According to ML-HSE06+SOC, In₀.₁₈₇₅Al₀.₀₆₂₅Ga₀.₇₅Sb/InₓAl₁₋ₓSb (x = 0.25), coherently strained to (001)-oriented GaSb (remark: this method failed a lab check) has a VBO (In₀.₁₈₇₅Al₀.₀₆₂₅Ga₀.₇₅Sb − In₀.₂₅Al₀.₇₅Sb) of 0.28 eV.